Estimated by a model fitted to DFT

Heusler Co2FeSi (110) on top of α2-Ti3Al (0001) | estimated r2SCAN+rVV10 | interfacial work of separation 4.41 J/m2
TaN (10-10) [P-6m2] on top of tetragonal Mo2B (211) | estimated r2SCAN+rVV10 | interfacial work of separation 2.99 J/m2